Estimates for ideal, clean interfaces

crystal  functional  remark  ideal work of separation [J/m^2]
Pnma NiGe(001) on I41/amd Sn(110)  ML-predicted r²SCAN+rVV10  -  1.67
film of ThGe(100) (Fm-3m) on Er2O2Se(01-11) (P-3m1)  ML-predicted r²SCAN+rVV10  this method failed a lab check: work of separation  1.1
film of FeCo(110) (Pm-3m) on K3As(10-10) (P63/mmc)  ML-predicted r²SCAN+rVV10  this method failed a lab check: work of separation  0.6
film of AgYTe2(101) (P-421m) on Ba2PbO4(110) (I4/mmm)  ML-predicted r²SCAN+rVV10  -  1.13
film of Ba3GeO(010) (Pnma) on ZnAl2Se4(100) (I-4)  ML-predicted r²SCAN+rVV10  -  0.84
film of Pd4S(001) (P-421c) on Ni2Si(001) (Pnma)  ML-predicted r²SCAN+rVV10  -  4.36
film of Mg3NF3(100) (Pm-3m) on WSe2(0001) (P63/mmc)  ML-predicted r²SCAN+rVV10  -  0.45
I4/mmm Pt2Si(100) on Immm LiC(011)  ML-predicted r²SCAN+rVV10  this method failed a lab check: work of separation  1.31
film of Mo2B(101) (I4/mcm) on Tm(0001) (P63/mmc)  ML-predicted r²SCAN+rVV10  -  3.79
Fm-3m ZrN(100) on P63/mmc Nb4AlC3(0001)  ML-predicted r²SCAN+rVV10  -  2.45
film of Ti2GaC(0001) (P63/mmc) on TiO2(101) (P42/mnm)  ML-predicted r²SCAN+rVV10  this method failed a lab check: work of separation  3.72
film of LaPb3(100) (Pm-3m) on LaZn5(11-21) (P6/mmm)  ML-predicted r²SCAN+rVV10  -  1.76
film of Ir2P(110) (Fm-3m) on Mg2Si(110) (Fm-3m)  ML-predicted r²SCAN+rVV10  this method failed a lab check: work of separation  3
P63/mmc V2AlC(0001) on Pm-3m PrCd(111)  ML-predicted r²SCAN+rVV10  -  2.8
film of Fe(100) (Im-3m) on Y2C(10-14) (R-3m)  ML-predicted r²SCAN+rVV10  -  2.46
film of Pr2O2Te(103) (I4/mmm) on AlAs(110) (F-43m)  ML-predicted r²SCAN+rVV10  -  0.89
film of LaCuO3(10-14) (R-3c) on Pt(100) (Fm-3m)  ML-predicted r²SCAN+rVV10  -  2.37
Rh(001) in contact with scheelite-structured SrMoO4(112)  ML-predicted r²SCAN+rVV10  this method failed a lab check: a work of adhesion's change between two substrates  1.03
film of Ca(111) (Fm-3m) on Co2FeAl(111) (Fm-3m)  ML-predicted r²SCAN+rVV10  -  3.13
film of Os(10-11) (P63/mmc) on GaPO4(0001) (P3121)  ML-predicted r²SCAN+rVV10  this method failed a lab check: work of separation  2.09
film of CdTe(110) (F-43m) on Na2PtO2(001) (Immm)  ML-predicted r²SCAN+rVV10  -  0.47
film of YCu5(10-10) (P6/mmm) on PrOCl(001) (P4/nmm)  ML-predicted r²SCAN+rVV10  this method failed a lab check: work of separation  0.69
film of ScS(100) (Fm-3m) on Be2C(111) (Fm-3m)  ML-predicted r²SCAN+rVV10  this method failed a lab check: work of separation  0.46
film of Ta2N(0001) (P-31m) on La2O3(0001) (P-3m1)  ML-predicted r²SCAN+rVV10  this method failed a lab check: work of separation  2.25
film of TiB2(10-11) (P6/mmm) on WS2(0001) (P63/mmc)  ML-predicted r²SCAN+rVV10  this method failed a lab check: work of separation  0.63
Cd(0001) in contact with rock salt-structured VC(001)  ML-predicted r²SCAN+rVV10  this method has passed no lab check, and failed one on pairs that react  1.05
film of ScTe(10-10) (P63/mmc) on Sr2PdO3(001) (Immm)  ML-predicted r²SCAN+rVV10  this method failed a lab check: work of separation  0.31
film of Pt6Si5(001) (P21/m) on YPO4(100) (I41/amd)  ML-predicted r²SCAN+rVV10  this method failed a lab check: work of separation  0.99
Pm-3n Mo3Si(100) on R-3m PtTe(0001)  ML-predicted r²SCAN+rVV10  -  2.23
Au(001) in contact with Si-terminated W5Si3-structured W5Si3(110)  ML-predicted r²SCAN+rVV10  this method has passed no lab check, and failed one on pairs that react  2.35
film of NbN(10-10) (P-6m2) on CoSn2(110) (I4/mcm)  ML-predicted r²SCAN+rVV10  -  0.86
C2/m TaAs2(20-1) on Fm-3m Co2MnGa(110)  ML-predicted r²SCAN+rVV10  -  2.73